Surrogate-model predictions

{"compound": "tetragonal Cu2ZnSnS4 (100)/tetragonal TmOI (001)", "method": "estimated r2SCAN+rVV10", "work of separation [J/m²]": 0.1}
{"compound": "cubic NbO (100)/rhombohedral TlBiS2 (10-14)", "method": "estimated r2SCAN+rVV10", "remark": "this method failed a lab check: work of separation", "work of separation [J/m²]": 2.6}
{"compound": "I-42d MgGeP2(110) on Cmm2 V2MoO8(010)", "method": "estimated r2SCAN+rVV10", "work of separation [J/m²]": 1.3}
{"compound": "cubic TbAs (100)/monoclinic HfSe3 (001)", "method": "estimated r2SCAN+rVV10", "remark": "this method failed a lab check: work of separation", "work of separation [J/m²]": 0.6}
{"compound": "Cmcm BaPd(010) on F-43m CdSe(110)", "method": "estimated r2SCAN+rVV10", "remark": "this method failed a lab check: work of separation", "work of separation [J/m²]": 0.9}
{"compound": "tetragonal K2MgH4 (001)/tetragonal NdOBr (001)", "method": "estimated r2SCAN+rVV10", "work of separation [J/m²]": 0.2}
{"compound": "tetragonal NiSi3P4 (100)/tetragonal Ba4As2O (001)", "method": "estimated r2SCAN+rVV10", "work of separation [J/m²]": 1.1}
{"compound": "tetragonal HfO2 (100)/cubic Li2Se (110)", "method": "estimated r2SCAN+rVV10", "work of separation [J/m²]": 1}
{"compound": "tetragonal ThCl4 (101)/cubic BaZrO3 (110)", "method": "estimated r2SCAN+rVV10", "work of separation [J/m²]": 1.4}
{"compound": "orthorhombic Ti2Se (100)/cubic Mo (100)", "method": "estimated r2SCAN+rVV10", "work of separation [J/m²]": 4}
{"compound": "trigonal TiS2 (0001)/rhombohedral ScCl3 (0001)", "method": "estimated r2SCAN+rVV10", "work of separation [J/m²]": 0.2}
{"compound": "Ba (110) in contact with Ca-terminated CaSnO3 (010)", "method": "estimated r2SCAN+rVV10", "remark": "this method failed a lab check: a work of adhesion's change between two substrates", "work of separation [J/m²]": 1}